Compound  Symmetry  System  Theory  Remark  Result
BeGeN2  Pna2_1, No. 33  interstitial fluorine  an ML model of the study of a defect (r2SCAN, against HSE06's band edges)  further charges may be stable  defect formation energy at mid-gap under the most favorable growth conditions 5.92 eV
ZrO2 covered by ZrNb  -  -  ML-r2SCAN  a learned potential made the glass  work per unit area to separate the interface without relaxation 3.93 J/m²
Hg5Sn5Ag6Rb4S20  Pmn2_1, No. 31  -  ML-r2SCAN+rVV10  without LO-TO splitting  highest-frequency Γ mode without LO–TO splitting 388 cm^-1
monolayer MoSSe (Se side down) on VTe2  -  -  ML-r2SCAN+rVV10 with HSE06 band edges  this method failed a lab check  Schottky barrier to the conduction band 1.19 eV
Ir2TbCl2  P4/nmm, No. 129  (112) surface  ML-RPBE  -  E_ad of H using RPBE -0.34 eV
V2BaSe3O12  R3, No. 146  -  ML-r2SCAN+D4  -  shear elastic modulus 25.4 GPa
RhPt3IrNb5Hf2  R-3m, No. 166  -  ML-r2SCAN  -  K_0 223 GPa
CuAuSe  Cmcm, No. 63  (010) surface  ML-r2SCAN  -  E_vac − E_VBM 5.09 eV
Ge7Si25  P1, No. 1  -  ML-r2SCAN  -  formation energy per atom 0.00 eV per atom
V3Ir on ZnS(110)  -  -  ML-r2SCAN  -  specific interface energy γ_i 1.36 J/m²
CoNb2  P63/mmc  -  ML-r2SCAN  -  estimated E_g 0.00 eV
Ir4Zn4ZrHf3  Pban, No. 50  -  ML-r2SCAN  -  estimated E_g 0.00 eV
W7RhS16  Amm2, No. 38  -  ML-r2SCAN+rVV10  -  shear elastic modulus 35.9 GPa
Ca2SiO4  Imma, No. 74  -  ML-r2SCAN+U  -  estimated E_g 4.45 eV
Pnma GdScO3(001) on F-43m YNiSb(110)  -  -  ML-r2SCAN+rVV10  this method failed a lab check  W_sep 1.92 J/m²
ThNCl  R-3m  -  ML-r2SCAN  -  r2SCAN electronic dielectric constant 4.94
Ta3Bi7O18  P1, No. 1  substitutional copper on the bismuth site, in the growth that favours it most  ML-r2SCAN with HSE06 band edges  further charges may be stable  defect formation energy at mid-gap 0.74 eV
Al4CdAs4Se  Imm2, No. 44  -  ML-r2SCAN  -  hole effective mass 0.65 mₑ
ZnO(000-1)/ScNi5 interface  -  -  ML-r2SCAN with HSE06 band edges  this method failed a lab check  Schottky barrier to the conduction band 0.02 eV
PbZr0.75Hf0.25O3/LaYO3 interface on a (001) BaSn0.5Ge0.5O3 substrate  -  -  an ML model of a dielectric-dependent hybrid + SOC  this method failed a lab check  conduction band offset of LaYO3 with respect to PbZr0.75Hf0.25O3 2.95 eV
Al2AsP  P-4m2  C on P's site  ML-r2SCAN with HSE06 band edges  further charges may be stable  charge-state transition level (0/-1) referenced to the VBM 0.05 eV
ZnO(10-10)/TiS interface  -  -  ML-r2SCAN with HSE06 band edges  this method failed a lab check  Schottky barrier to the conduction band -0.21 eV
body-centered cubic Na(100) contact to chalcopyrite-type CuPN2(101)  -  -  ML-r2SCAN+rVV10 with HSE06 band edges  this method failed a lab check  Schottky barrier to the conduction band 1.90 eV
Co4GdMgGe2  I4_1/amd, No. 141  (110) surface  ML-r2SCAN  -  surface energy γ 1.51 J/m²
PtTe2S6  Amm2  -  ML-vdW-DF-cx  -  estimated E_g 0.33 eV
InAsP (75% P)/GaAsSb (43.75% Sb) interface on a (001) GaSb substrate  -  -  ML-HSE06 + SOC  this method failed a lab check  conduction band offset of GaAs0.5625Sb0.4375 with respect to InAs0.25P0.75 0.05 eV
Pd  R-3m, No. 166  dilute Au impurity  ML-r2SCAN+rVV10  -  solution energy relative to the elemental solute -0.08 eV
Ga2NaS3  R-3m, No. 166  -  ML-HSE06  -  high-frequency dielectric constant ε_∞ 4.80
MgCs2I4  I4/mmm, No. 139  (110) surface, from the bulk band edges  ML-r2SCAN+rVV10  -  E_vac − E_VBM 6.20 eV
a-Se58Ge32Sb10  -  -  ML-r2SCAN+D3  a learned potential made the glass  estimated gap without tail states 1.58 eV
BeZnSe2  Pna2_1, No. 33  (010) surface  ML-r2SCAN+rVV10  -  surface energy γ 0.55 J/m²
Ni3O5H4  Pnma, No. 62  -  ML-r2SCAN+U and HSE06  -  high-frequency dielectric constant ε_∞ 3.38